Within ML-r²SCAN, Y4Ni3Si in Pmm2, no. 25 is found to have a ρ × λ (best axis) of 13.4 ×10⁻¹⁶ Ω m².
YCu16Ge2Ru4 in P2/m, no. 10 was studied in ML-r²SCAN, where its ρ × λ (best axis) equals 13.9 ×10⁻¹⁶ Ω m².
Within ML-r²SCAN, Ca3CoC4 in C2/m, no. 12 is found to have a ρ × λ (best axis) of 30.3 ×10⁻¹⁶ Ω m².
Within ML-r²SCAN, La2Pd4SbGe3 in P-4m2, no. 115 is found to have a ρ × λ (best axis) of 11.6 ×10⁻¹⁶ Ω m².
Sc11Ir4Ru9 in Cmmm, no. 65 was studied in ML-r²SCAN, where its ρ × λ (best axis) equals 9.0 ×10⁻¹⁶ Ω m².
Sc3NbIn2FeCo2 in Cmm2, no. 35 was studied in ML-r²SCAN, where its ρ × λ (best axis) equals 22.5 ×10⁻¹⁶ Ω m².
TaSi4Mn in C2/m, no. 12 was studied in ML-r²SCAN, where its ρ × λ (best axis) equals 18.9 ×10⁻¹⁶ Ω m².
Within ML-r²SCAN, Ni3Ge5 in I4/mmm, no. 139 is found to have a ρ × λ (best axis) of 11.4 ×10⁻¹⁶ Ω m².
Within ML-r²SCAN, Ta2NbAu in P4/mmm, no. 123 is found to have a ρ × λ (best axis) of 8.0 ×10⁻¹⁶ Ω m².
BaW2Si2 in I4/mmm, no. 139 was studied in ML-r²SCAN, where its ρ × λ (best axis) equals 16.2 ×10⁻¹⁶ Ω m².
Within ML-r²SCAN, PtW2Co3 in Pmna is found to have a ρ × λ (best axis) of 11.9 ×10⁻¹⁶ Ω m².
Sc5Pt2 in C2/m, no. 12 was studied in ML-r²SCAN, where its ρ × λ (best axis) equals 19.4 ×10⁻¹⁶ Ω m².
Sc3TiGaN5 in Immm, no. 71 was studied in ML-r²SCAN, where its ρ × λ (best axis) equals 17.7 ×10⁻¹⁶ Ω m².
YCuSi in P-6m2, no. 187 was studied in ML-r²SCAN, where its ρ × λ (best axis) equals 13.5 ×10⁻¹⁶ Ω m².
Within ML-r²SCAN, La3Ag2Al4 in C2/m, no. 12 is found to have a ρ × λ (best axis) of 22.4 ×10⁻¹⁶ Ω m².
BiCrBS5 in C2/c, no. 15 was studied in ML-r2SCAN+U, where its ρ × λ (best axis) equals 39.6 ×10⁻¹⁶ Ω m².
ordered Ta1.25Nb3.75Te8 in C2/m, no. 12 was studied in ML-r2SCAN+rVV10, where its ρ × λ (best axis) equals 37.5 ×10⁻¹⁶ Ω m².
Pd2Ge in P21/m, no. 11 was studied in ML-r²SCAN, where its ρ × λ (best axis) equals 15.4 ×10⁻¹⁶ Ω m².
Ta3Nb2Ir in P4/mmm, no. 123 was studied in ML-r²SCAN, where its ρ × λ (best axis) equals 7.5 ×10⁻¹⁶ Ω m².
Within ML-r²SCAN, ScMg3Ni4 in P4/mmm, no. 123 is found to have a ρ × λ (best axis) of 10.6 ×10⁻¹⁶ Ω m².
BaLi6Ge2 in P4/mmm was studied in ML-r²SCAN, where its ρ × λ (best axis) equals 35.4 ×10⁻¹⁶ Ω m².
Al28BC21 in R3 was studied in ML-r²SCAN, where its ρ × λ (best axis) equals 66.1 ×10⁻¹⁶ Ω m².
Within ML-r²SCAN, VAuGe in Fdd2 is found to have a ρ × λ (best axis) of 24.1 ×10⁻¹⁶ Ω m².
MnV2Zn2Te6Pd4S2 in C2/m, no. 12 was studied in ML-r2SCAN+rVV10, where its ρ × λ (best axis) equals 35.0 ×10⁻¹⁶ Ω m².